Calculated results with some random noise added

- monoclinic HfO2, C on O's site next to S on O's site: approximate HSE06 (remark: C_O–S_O(+4) may not be converged; a level of C_O–S_O may be missing) transition level above valence band (+4/+2) 2.58 eV
- HfZrO4 (Pc), Al on Zr's site next to interstitial H, an ordered alloy: approximate HSE06 0/-2 thermodynamic level (from VBM) 4.22 eV
- α-Al2O3 (R-3c), C on O's site next to interstitial H: approximate HSE06 (remark: the host may rearrange around C_O–H_i(-3)) E(-1/-3) − E_VBM 8.21 eV
- diamond-cubic Ge (Fd-3m), Ge vacancy: approximate HSE06 (-3/-4) level measured from the valence band maximum 0.28 eV
- zircon-type HfSiO4, complex of an Al_Si substitution and a B_Si substitution: approximate HSE06 (remark: the host may rearrange around Al_Si–B_Si(+1); Al_Si–B_Si can rearrange into a lower defect) location of ε(+1/0) above the valence band edge 0.45 eV
- diamond cubic Si, In_Si-Te_Si complex: approximate HSE06 +1/0 charge-state transition energy above the VBM 1.1 eV
- bulk 2H-WS2, Cl-on-S substitution paired with Cl substituting for S at nearest-neighbour distance: approximate HSE06 transition level above valence band (0/-1) 1.14 eV
- InGaZnO4 (P2/m), nearest-neighbour configuration of interstitial O and the H_i defect, an ordered alloy: approximate HSE06 transition level for +1/-1 relative to the VBM 1.9 eV
- 2H-AlN, one O atom in place of a host N atom paired with a single N vacancy at nearest-neighbour distance: approximate HSE06 ε(+1/0) − E_V 4.02 eV
- rutile SnO2, Zn on Sn's site next to Zn on Sn's site: approximate HSE06 (remark: Zn_Sn–Zn_Sn(-4) may not be converged) -3/-4 charge-state transition energy above the VBM 3.14 eV
- zinc-blende GaAs (F-43m), nearest-neighbour configuration of the B_Ga substitutional defect and As at a site normally held by Ga: approximate HSE06 +2/+1 level relative to the VBM 0.33 eV
- monoclinic ZrO2, N atom occupying an O site next to Ta at a Zr site: approximate HSE06 transition level for +5/+3 relative to the VBM 1.35 eV